Estimates for ideal, clean interfaces

{"compound": "S-terminated Ti2SC (0001) with a Cu3Au (111) overlayer", "method": "ML-predicted r2SCAN+rVV10", "remark": "this method has passed no lab check, and failed one on pairs that react", "work of separation [J/m²]": 1.51}
{"compound": "KI (110) (Fm-3m) with a LaPb3 (100) (Pm-3m) overlayer", "method": "ML-predicted r2SCAN+rVV10", "remark": "this method failed a lab check: work of separation", "work of separation [J/m²]": 0.36}